# Machine-learning estimates for materials that may not exist (not calculations)

Compound  Space group  Theory  Result
Na8ZnGe6O18  Pmm2  ML-HSE06  predicted SOC-corrected minimum direct gap 3.9 eV
CsKZn2As2  P-3m1  ML-HSE06  predicted E$_{g}$ (with SOC) 1.1 eV
monoclinic Pd2 S1 Te2  P2$_{1}$/m, no. 11  ML-r2SCAN  Fermi-level density of states 0.44 per eV per atom
Nd6Zn2CO  C2/m  ML-r2SCAN  Θ$_{D}$ 250 K